Approximate values: calculated results with some random noise added.

We consider Au on Si's site next to Se on Si's site in diamond cubic Si (Fd-3m), for which the approximate DFT-HSE06 binding energy (neutral defects, positive means attraction) is 1.58 eV.
In this work, the change in electron barrier height (ΔΦB,n) for In_Si at the a-Ti0.33Si0.67/Si contact (plane 4, site 1, 4 Si neighbours, sample 2) at the approximate HSE06 with spin–orbit coupling level is about 0.3 eV.
Evaluating the segregation energy relative to bulk silicon for the Ge/Si(001) heterojunction with C on an interfacial Ge or Si site (1.69×10¹⁴ atoms/cm²) with approximate DFT-r2SCAN gives -0.05 eV.
Checked the approximate PBE0 (+1/−1) thermodynamic transition level above the valence band edge for hydrogen in an interstitial position next to substitutional magnesium on the hafnium site in HfZrO4 (HZO) (Pc, ordered mixed crystal) (remark: the host may rearrange around Mg_Hf–H_i(+1)) and got 1.53 eV.
As for substitutional tungsten on the hafnium site next to substitutional carbon on the oxygen site in HfZrO4 (HZO) (Pc, ordered mixed crystal), the binding energy ((C_O–W_Hf)^{-1} from C_O^{-2} + W_Hf^{+1}, positive means attraction) with approximate DFT-HSE06 comes out at about 2.48 eV.
For substitutional magnesium on the hafnium site next to substitutional lanthanum on the zirconium site in HfZrO4 (HZO) (Pc, ordered mixed crystal) (remark: the host may rearrange around La_Zr–Mg_Hf(+2); the host may rearrange around La_Zr(+1); the host may rearrange around Mg_Hf(+1); a lower state of Mg_Hf(+1) may be missing), we find the approximate DFT-HSE06 binding energy ((La_Zr–Mg_Hf)^{+2} from La_Zr^{+1} + Mg_Hf^{+1}, positive means attraction) to be about 0.87 eV.
This section concerns GaAs/Al0.0625Ga0.9375P0.6875Sb0.3125 on GaAs(001), whose CBO (Al0.0625Ga0.9375P0.6875Sb0.3125 relative to GaAs) in approximate HSE06 with spin–orbit coupling is 0.35 eV.
Modelling In2Se3-oct on GeSe (remark: unreliable, as it has next to no gap) with approximate r²SCAN+rVV10 with HSE06 band edges, one finds that the CBO (In2Se3-oct relative to GeSe) is about -1.1 eV.
Note on Si in place of Ge at the interface of GaAs on Ge(110) (0.73×10¹⁴ per cm²): band line-up shift (GaAs minus Ge) with approximate DFT-r2SCAN is -0.01 eV.
For a system consisting of monolayer PtTeSe stacked on monolayer WSe2 (remark: this method failed a lab check: barrier for holes), the approximate r²SCAN+rVV10 with HSE06 band edges VBO (WSe2 relative to PtTeSe) is 0.22 eV.
Result for P_Ge at the a-Ni0.50(Si,Ge)0.50/Si0.5Ge0.5 contact (plane 3, site 2, 3 Ge + 1 Si neighbours, sample 3), approximate r²SCAN (VASP, unrelaxed, k points: 4) level, change in electron barrier height (ΔΦB,n): about -0.40 eV.
The approximate r²SCAN+rVV10 with HSE06 band edges functional places the VBO (SnS relative to antimonene) for antimonene on SnS (remark: this method failed a lab check: barrier for holes) at about -0.51 eV.
Our approximate r²SCAN+rVV10 with HSE06 band edges estimate of the VBO (MoS2 relative to PtSSe) for monolayer PtSSe stacked on monolayer MoS2 (remark: this method failed a lab check: barrier for holes) is about -0.1 eV.
If you need the migration energy in the (0 0 1) plane for H_i migration in rhombohedral yttrium oxyfluoride (R-3m, charge state +1), approximate DFT-r2SCAN gives 0.3 eV.
At the approximate DFT-HSE06 level, the binding energy ((H_i–H_i)^{0} from H_i^{-1} + H_i^{+1}, positive means attraction) for hydrogen in an interstitial position next to hydrogen in an interstitial position in sphalerite zinc(II) selenide is 2.48 eV.
At the approximate DFT-HSE06 level, the site energy inside Si0.5Ge0.5 with respect to that inside Si for Se in place of Ge or Si at the interface of Si0.5Ge0.5 on Si(001) (1.69×10¹⁴ per cm²) (remark: the alloy is an ordered stand-in) is 0.02 eV.
Approximate r²SCAN+rVV10 with HSE06 band edges VBO (PtSeTe relative to ZrSeS) for monolayer ZrSeS stacked on monolayer PtSeTe (remark: unreliable, as it has next to no gap; this method failed a lab check: barrier for holes): about 1.4 eV.
For Te in place of Ge or Si at the interface of Si0.5Ge0.5 on Si(110) (0.6×10¹⁴ per cm²) (remark: the alloy is an ordered stand-in), the approximate DFT-r2SCAN segregation energy relative to bulk silicon is about -0.03 eV.
